Estimated by a model fitted to DFT

Within ML-estimated r2SCAN+rVV10, cubic NbC(100) deposited on tetragonal YSi₂(001) is found to have an ideal work of separation of 1.34 J/m².

hexagonal Be(0001) deposited on hexagonal CdS(0001)B was studied in ML-estimated r2SCAN+rVV10 (remark: this method failed a lab check: work of separation), where its ideal work of separation equals 1.19 J/m².

Within ML-estimated r2SCAN+rVV10, monoclinic CuAl(112̄) deposited on B2 YbIn(110) is found to have an ideal work of separation of 2.1 J/m².

the KTaO₃(110)/Pt(001) interface was studied in ML-estimated r2SCAN+rVV10 (remark: this method failed a lab check: a work of adhesion's change between two substrates), where its ideal work of separation equals 1.07 J/m².

hexagonal WC(101̄1) deposited on tetragonal K₂HgO₂(110) was studied in ML-estimated r2SCAN+rVV10 (remark: this method failed a lab check: work of separation), where its ideal work of separation equals 2.99 J/m².

I41/amd YSi2(001) on R-3 Pd20Te7(01-12) was studied in ML-estimated r2SCAN+rVV10, where its ideal work of separation equals 2.86 J/m².

Within ML-estimated r2SCAN+rVV10, orthorhombic FeAl₃Si₂(100) deposited on orthorhombic TlF₃(010) (remark: this method failed a lab check: work of separation) is found to have an ideal work of separation of 4.39 J/m².

Within ML-estimated r2SCAN+rVV10, R-3c LaCuO3(10-14) on Pm-3m Ba3SnO(110) is found to have an ideal work of separation of 1.82 J/m².

trigonal SiO₂(101̄1) deposited on tetragonal CuGaTe₂(110) was studied in ML-estimated r2SCAN+rVV10, where its ideal work of separation equals 1.11 J/m².

L12 Ni₃Si(110) deposited on face-centered cubic Au(110) was studied in ML-estimated r2SCAN+rVV10, where its ideal work of separation equals 3.45 J/m².

Within ML-estimated r2SCAN+rVV10, trigonal Ni₂In₃(101̄0) deposited on orthorhombic Ag₃Sn(100) is found to have an ideal work of separation of 2 J/m².

marcasite-type NiSb₂(010) deposited on monoclinic Ba₂TiO₄(101̄) was studied in ML-estimated r2SCAN+rVV10 (remark: this method failed a lab check: work of separation), where its ideal work of separation equals 0.77 J/m².